ML-r2SCAN+rVV10 predicts that WSe₂(0001) on top of CuInSe₂(101), fit 2 has a minimum distance across the interface d_min of 3.3 Å.

ML-r2SCAN+rVV10 gives RuTe₂(111) on top of Ba₃P₄(100) a minimum distance across the interface d_min of 2.4 Å.